ML-DFT-r2SCAN gives the (021) orthorhombic La₃MoC₃ surface (Cmcm, no. 63) an E_vac − EF of 2.20 eV.